ML-r2SCAN gives a (11-23) slab of HfTaN3 (No. 161) a surface energy of 2.04 J m-2.

ML-r2SCAN gives La3Al2Zn6GaNi3 (No. 107) a formation energy of -0.42 eV per atom.

ML-r2SCAN gives glassy ZrO2-TiO2-Al2O3-Lu2O3 (molar ratio 44.7:31.1:16.1:8.1) (remark: a learned potential made the glass) a static dielectric constant ε_0 of 19.0.

ML-r2SCAN with HSE06 band edges gives F on O's site in La2ZrTiSb2O12 (P31m) (in the growth that favours it most) (remark: further charges may be stable) a midgap formation energy of -0.11 eV.

ML-PBEsol gives Cu6TeSe2 (P-3m1) a formation energy of -0.01 eV per atom.

ML-r2SCAN gives LaPtN2 (Amm2) a formation energy of -0.80 eV per atom.

ML-r2SCAN predicts that GaZr deposited on a-SiO2 (remark: a learned potential made the glass; this method failed a lab check) has an effective work function of the metal on the dielectric of 4.00 eV.

ML-r2SCAN predicts that Ba2Zn7Br18 (No. 2) (remark: without LO-TO splitting) has a top zone-centre optical mode of 252 cm^-1.

ML-r2SCAN gives Li2GaAlSe4 (I-4) a m_h of 0.96 m_0.

ML-r2SCAN with HSE06 band edges predicts that K_{Ba} in BaO (No. 194) (remark: further charges may be stable) has a transition level ε(0/-) measured from the VBM of 0.45 eV.

ML-r2SCAN gives Vac_{Se}^0 in Ti3Ni4Au9Se24 (No. 123) (Se-rich chemical potentials) a defect formation energy of 0.83 eV.

ML-r2SCAN gives La6PdSn2 (No. 189) a formation energy of -0.66 eV per atom.